SrAl$_{2}$Ge$_{2}$(0001) surface (No. 164) by ML-DFT-r2SCAN → work function Φ 3.9 eV
amorphous SiO2/HfO2 with an oxide layer of 75% Tb and 25% In by ML-DFT-r2SCAN (remark: a learned potential made the glass; this method failed a lab check; the HfO2 is largely crystalline) → ΔV$_{th}$ -0.34 V
AlSiTe$_{3}$ (No. 162) by ML-r²SCAN+rVV10, quasi-harmonic to first order → mean linear thermal expansion coefficient at room temperature from r2SCAN 11 ppm/K
Rb$_{4}$CeSnIr$_{3}$O$_{12}$ (No. 11) by ML-DFT-r2SCAN → predicted energy gap 0.1 eV
Hf$_{5}$C$_{4}$Bi$_{3}$ (No. 12), neutral Va$_\text{C}$ center, C-rich regime by ML-DFT-r2SCAN → E$_{f}$ 2.8 eV
copper containing dissolved gold at 850 kelvin by ML-DFT-r2SCAN → Gibbs energy of GB segregation -0.3 eV
ZrNiP (No. 62), Ni and Zr on each other's sites, charge: 0 by ML-DFT-r2SCAN → site-exchange energy for two neighboring atoms 3.5 eV
MgSc$_{2}$Nb$_{4}$ZnN$_{10}$ (No. 15) by ML-DFT-r2SCAN → lattice contribution to the thermal conductivity at room temperature (directional average, single isotope per element, r2SCAN + BTE) 5 W/(m·K)